ML estimates for known or invented materials:

1. ordered Sc0.125Ga0.875N in Cm, Sc-site Cr, in the growth regime where the defect forms most readily: ML-r2SCAN with HSE06 band edges (remark: further charges may be stable) formation energy with Fermi level in mid gap -0.42 eV
2. Ra4LaBr3 in P2/c: ML-r2SCAN+rVV10 predicted band gap 0.00 eV
3. Be3NdP3 in P63/mmc: ML-DFT-r2SCAN (remark: 4f levels left out) predicted band gap 0.07 eV
4. InP/In0.6875Al0.3125As0.875Sb0.125 heterojunction, (001) orientation, at the in-plane lattice constant of GaP0.625Sb0.375: ML-HSE06 + SOC (remark: this method failed a lab check) hole barrier from the first layer into the second -0.61 eV
5. F4NaTl in P3121: ML-DFT-r2SCAN (remark: without LO-TO splitting) highest zone-center phonon frequency 455 cm⁻¹
6. Immm Rb2PtS2(011) on P-43m Cu3NbSe4(100): ML-r2SCAN+rVV10 with HSE06 band edges valence offset (film less substrate) 0.88 eV
7. Ga3AsN3H3 in Cmc21: ML-HSEsol static dielectric constant 7.5
8. KN16O8Ti20 in P-3m1: ML-DFT-r2SCAN predicted band gap 0.00 eV
9. Bi2In2MgO8Sr in P-1: ML-GW (G0W0 from r2SCAN) predicted band gap 4.19 eV
10. HfS2 in P-3m1, S-site As: ML-r2SCAN+rVV10 with HSE06 band edges (remark: further charges may be stable) transition level above valence band (0/-1) 0.67 eV
11. monolayer SnS2 on Pt3Sn(111): ML-r2SCAN+rVV10 with HSE06 band edges (remark: this method failed a lab check) electron barrier 0.20 eV
12. a-Zr0.54La0.4Pb0.06O1.74: ML-r2SCAN+rVV10 (remark: a learned potential made the glass) density 6.00 g/cm³
13. Hf2N2Se in P63/mmc, N-site C: ML-DFT-HSE06 (remark: further charges may be stable) transition level above valence band (0/-1) 0.24 eV
14. amorphous SiO2/HfO2 with an oxide layer of 75% B and 25% Lu: ML-DFT-r2SCAN (remark: a learned potential made the glass; this method failed a lab check; the HfO2 is largely crystalline) threshold shift -0.185 V
15. ErMg4 in Imma, (001) surface: ML-DFT-r2SCAN surface energy 0.91 J/m²
16. ordered Ga0.75Al0.25N in Pm, Al-site Sc: an ML model of the study of a defect (r2SCAN, against HSE06's band edges) (remark: further charges may be stable) defect's formation energy in mid-gap, under the growth that favours it 1.09 eV
17. CoRhTi4 in P4/mmm: ML-DFT-r2SCAN plasma frequency 3.59 eV
18. RaNiCoF6 in C2/c: ML-r2SCAN+U formation energy -2.92 eV per atom
19. β-Al1.5In0.5O3/β-Al0.25In0.25Ga1.5O3 on β-Al0.75Ga1.25O3(010): an ML model of a dielectric-dependent hybrid + SOC (remark: this method failed a lab check) hole barrier from the first layer into the second -0.24 eV
20. ordered CaFe5Si0.75Ge2.25 in F-43m: ML-DFT-r2SCAN predicted band gap 0.00 eV
21. CaBi2O4 in P42/mbc: ML-DFT-r2SCAN predicted band gap 3.01 eV
22. amorphous Sn65Zn16Hf11In8 oxide: ML-r2SCAN+rVV10 (remark: a learned potential made the glass) density 6.86 g/cm³
23. hexagonal Zr(0001)/tetragonal ZnF2(101): ML-r2SCAN+rVV10 with HSE06 band edges (remark: this method failed a lab check) electron barrier 0.97 eV
24. Co2O6PaRb2 in Cm, (110) face: ML-r2SCAN+U+rVV10 surface energy 0.70 J/m²